Machine-learning estimates, not calculations

compound & space group & system & functional & result \\
\hline
monoclinic HfO2 & - & complex of Be replacing a Hf atom and Nb in place of one Hf atom & ML-predicted HSE06 & fixed-charge binding energy for Be_Hf(0) + Nb_Hf(+1) → Be_Hf–Nb_Hf(+1) 0.37 eV \\
InGaZnO4 & P2/m & Ag on Ga's site next to Mn on In's site, an ordered alloy & ML-HSE06 & energy released by the reaction Ag_Ga(0) + Mn_In(+1) → Ag_Ga–Mn_In(+1) 0.45 eV \\
SnO & P4/nmm & interstitial Fe atoms [+1], tetragonal & ML-estimated r2SCAN & long-range migration barrier 0.57 eV \\
α-Al2O3 & R-3c & C_O-Sn_Al pair & ML-predicted HSE06 & E_B (neutral) 3.95 eV \\